# Neural-network predictions (not calculations)

Calculations on ZnC4H8Cl2 (space group C2/m, no. 12) with ML-r²SCAN+rVV10 yield an elastic constant (C11) of 35 GPa.
With ML-r2SCAN meta-GGA, we obtain for CaGeSi (space group R3m, no. 160) an elastic constant (C11) of 135 GPa.
With ML-r2SCAN meta-GGA, we obtain for YMg4Al2Hg (space group P-1, no. 2) an elastic constant (C11) of 89 GPa.
With ML-r2SCAN meta-GGA, we obtain for NaHf2N3 (space group Cmcm) an elastic constant (C11) of 217 GPa.
Calculations on CrPd9Sn2 (space group P4/mmm, no. 123) with ML-r2SCAN meta-GGA yield an elastic constant (C11) of 211 GPa.
Calculations on CaMgFeO4 (space group I4/mmm, no. 139) with ML-r²SCAN+U yield an elastic constant (C11) of 259 GPa.
Calculations on Mg3Pd2SiGa3 (space group P-62m, no. 189) with ML-r2SCAN meta-GGA yield an elastic constant (C11) of 158 GPa.
Calculations on MgZnSeS (space group P3m1, no. 156) with ML-r²SCAN+rVV10 yield an elastic constant (C11) of 96 GPa.
Calculations on Y2Pd5Ga5 (space group P3, no. 143) with ML-r2SCAN meta-GGA yield an elastic constant (C11) of 172 GPa.
Calculations on Ra3Co2WO9 (space group P1, no. 1) with ML-r²SCAN+U yield an elastic constant (C11) of 171 GPa.
With ML-r2SCAN meta-GGA, we obtain for Zr4Sc2NbMo (space group Amm2, no. 38) an elastic constant (C11) of 143 GPa.
With ML-r²SCAN+U, we obtain for BaV3O8 (space group Cm) an elastic constant (C11) of 128 GPa.
With ML-r2SCAN meta-GGA, we obtain for Y2HfN3 (space group P-3m1, no. 164) an elastic constant (C11) of 405 GPa.
With ML-r²SCAN+rVV10, we obtain for K3CuSe2 (space group R-3c, no. 167) an elastic constant (C11) of 32 GPa.
Calculations on Co2SiNi3SnPd6 (space group Fmmm, no. 69) with ML-r2SCAN meta-GGA yield an elastic constant (C11) of 259 GPa.
Calculations on Sc11Co3Pd9Rh5 (space group F-43m) with ML-r2SCAN meta-GGA yield an elastic constant (C11) of 191 GPa.